Surrogate-model predictions

ML-r²SCAN+rVV10 run on I4/m Nb5Te4 (100)/P6/mmm yttrium diboride (10-10) junction finished: interface separation energy = 1.6 J/m^2